Machine-learning estimates, not calculations

Formula; Symmetry; System; Method; Remark; Result
hafnon, HfSiO4; -; Ge on Hf's site next to La on Hf's site; surrogate HSE06; shallow levels aren't counted; transition level above valence band (0/-1) 0.8 eV
MgO; Fm-3m; 1NN complex of La on the Mg sublattice with a single N interstitial; ML-HSE06; shallow levels aren't counted; ε(+3/+2) above the valence band maximum 0.54 eV
wurtzite GaN; -; Si on N's site next to a vacancy of Ga; estimated HSE06; shallow levels aren't counted; position of the +1/0 level above the VBM 1.66 eV
SiGe, ordered as zinc blende (the real alloy is random); -; C substituting for Si paired with Pd replacing a Ge atom; ML-estimated HSE06; shallow levels aren't counted; ε(0/-1) referenced to the valence band edge 0.65 eV